Within ML-r2SCAN, NaSr7Ir16O48 (P31m) is found to have a shear modulus of 34.9 GPa.